* n = 3 Ruddlesden–Popper Ti$_{3}$Sr$_{4}$O$_{10}$, at T = 300 K: ML-r²SCAN ω at 90% κ$_{ph}$ accumulation 365 cm-1
* Li$_{9}$TeIr$_{3}$O$_{12}$ [P6$_{3}$mc, #186]: ML-r²SCAN net spin moment 0.000 μ_B/atom